Estimated by a model fitted to DFT

Compound & Symmetry & Case & Method & Remark & Result \\
\hline
monoclinic HfO$_{2}$ & - & Si$_{O}$–V$_{Hf}$ pair & surrogate DFT-HSE06 & shallow levels aren't counted & (2+/0) thermodynamic transition level above the valence band edge 2.84 eV \\
3C-SiC & F-43m & P on C's site next to vanadium (V, which isn't a vacancy) on Si's site & ML-estimated DFT-HSE06 & shallow levels aren't counted & (2+/+) thermodynamic transition level above the valence band edge 0.62 eV \\
corundum (Al$_{2}$O$_{3}$) & - & Fe$_{Al}$–Al$_{i}$ pair & ML-predicted DFT-HSE06 & - & binding energy ((Fe$_{Al}$-Al$_{i}$)$^{-}$ formed from Fe$_{Al}^{2-}$ + Al$_{i}^{+}$, isolated defects minus complex) 2.87 eV \\